Pb0.67Cd0.33I2 (room temperature) — ML-estimated band gap: 3.25 electronvolts
Right, the ML-estimated elastic constant c44 of SiAu is 45.9 GPa.
Here, Ca3Sc4O9 has an ML-estimated static relative permittivity of 21.5.
The material of interest, MgGeTl2Se4, has an ML-estimated band-gap energy of 1.81 electron volts.